Surrogate-model predictions

With ML-estimated hybrid DFT (HSE06), we obtain for Lu replacing In neighboring K replacing In (Lu(In)–K(In)) in cubic indium sesquioxide an E_bind for K(In)⁺¹ + Lu(In)⁰ -> (K(In)-Lu(In))⁺¹ (energy released on pairing) of 0.17 eV.
Calculations on Zn replacing La neighboring Si replacing O (Zn(La)–Si(O)) in hexagonal lanthanum(III) oxide [P-3m1, No. 164] with ML-estimated hybrid DFT (HSE06) (remark: shallow levels aren't counted) yield a (-2/-3) defect level above the top of the valence band of 3.91 eV.